Estimated by a model fitted to DFT

compound  method  remark  interfacial work of separation [J/m^2]
β-Mo2N(100)/hexagonal LaCu2(10-10) stack  ML-r²SCAN+rVV10  -  3.22
hexagonal BaNiO3(11-20)/rock-salt LuN(100) stack  ML-r²SCAN+rVV10  -  1.43
cubic LaZn(110)/cubic YbHg(100) stack  ML-r²SCAN+rVV10  -  2.02
fergusonite NdNbO4(010)/tetragonal TlSe(100) stack  ML-r²SCAN+rVV10  -  0.48
orthorhombic Sb2Se3(100)/orthorhombic SrSnO3(010) stack  ML-r²SCAN+rVV10  -  0.65
cubic TiN(100)/cubic LaRu2(100) stack  ML-r²SCAN+rVV10  -  2.25
tetragonal ZrSiSe(001)/hexagonal NiAs(10-10) stack  ML-r²SCAN+rVV10  -  0.51
rhombohedral Ni3C(10-14)/cubic YPt3(110) stack  ML-r²SCAN+rVV10  -  4.05
trigonal Li2CeP2(0001)/orthorhombic BaCu2Se2(101) stack  ML-r²SCAN+rVV10  -  0.64
cubic CoAl(110)/hexagonal InGaO3(0001) stack  ML-r²SCAN+rVV10  this method failed a lab check: work of separation  2.19
P6/mmm MgB2(10-10) on Pnma SrY2O4(001)  ML-r²SCAN+rVV10  this method failed a lab check: work of separation  1.98
tetragonal CuAl2(110)/orthorhombic Ru5Si3(100) stack  ML-r²SCAN+rVV10  -  4.25
B2 HoMg(110)/orthorhombic TiSi(001) stack  ML-r²SCAN+rVV10  -  2.45
CaZrO3(001) (orthorhombic perovskite structure)–Ce(111) interface  ML-r²SCAN+rVV10  this method failed a lab check: a work of adhesion's change between two substrates  1.64
P63/mmc Lu(0001) on I41md NbP(101)  ML-r²SCAN+rVV10  -  4.32
tetragonal Ta2B(001)/hexagonal PdTe(10-10) stack  ML-r²SCAN+rVV10  -  3.06
tetragonal TaTe4(100)/bcc Nb(100) stack  ML-r²SCAN+rVV10  -  2.86
cubic LaNi2(100)/hexagonal AlN(11-20) stack  ML-r²SCAN+rVV10  this method failed a lab check: work of separation  2.28
Fm-3m NaF(100) on Fmmm Cs2P3(001)  ML-r²SCAN+rVV10  -  0.16
tetragonal CuAl2(101)/rhombohedral CuRhO2(10-11) stack  ML-r²SCAN+rVV10  this method failed a lab check: work of separation  3.06
tetragonal Ti4O5(001)/δ-NbN(100) stack  ML-r²SCAN+rVV10  -  2.13
TaSi2(10−11) (C40 structure)–V(110) interface  ML-r²SCAN+rVV10  this method has passed no lab check, and failed one on pairs that react  4.4
monoclinic Pt6Si5(001)/rhombohedral KYS2(0001) stack  ML-r²SCAN+rVV10  this method failed a lab check: work of separation  0.4
rutile RuO2(101)/half-Heusler NbFeSb(110) stack  ML-r²SCAN+rVV10  this method failed a lab check: work of separation  2.95